Neither calculated nor measured, every value below is a machine-learned model's estimate of what the named method would find. Some random noise has been added.

For monolayer MoTe2 with one Sc atom adsorbed on the sheet sitting right next to the Nb adatom (remark: all defects neutral), the pair binding energy expected from surrogate HSE06 is 2.0 eV.
Within the surrogate HSE06 approximation, the pair binding strength (energy by which the neutral pair lies below its separate neutral constituents) for the first-neighbour pair formed by Cl at an interstitial site and Al occupying one N site in orthorhombic Si2N2O takes the value 3.1 eV.
The surrogate HSE06 number for the complex binding energy (sum of the two neutral formation energies minus that of the neutral pair) of one Li atom adsorbed on the sheet directly beside the Ge_W substitutional defect in monolayer WS2 is 2.36 eV.
Evaluating the pair binding energy (energy of the isolated neutral defects minus that of the neutral pair) for the Ti interstitial and an extra Ti atom between lattice sites side by side in MoS2 (P63/mmc) with surrogate HSE06 gives 0.92 eV.
According to surrogate HSE06, the binding energy (energy released when two neutral defects form a neutral pair) for the nearest-neighbour pair of the Mn-on-La substitution and a single O vacancy in LaAlO3 (R-3c) equals 1.3 eV.
For reference, the surrogate HSE06 defect-pair binding energy for a single P atom replacing S next to Se occupying one S site in bulk 2H-MoS2 (remark: all defects neutral) is 0.64 eV.
Density functional theory with surrogate HSE06 puts the binding energy (neutral pair relative to its separate neutral parts, positive if bound) for the nearest-neighbour pair of interstitial N and the As_O substitutional defect in ZrSiO4 at 3.4 eV.
